Machine-learning estimates, not calculations

At the ML-DFT-HSE06 level, the (Cr(i)–S(O)) defect complex in o-hafnia (Pca21) shows an E_bind (Fermi energy at the conduction band edge, positive = bound) of 0.58 eV.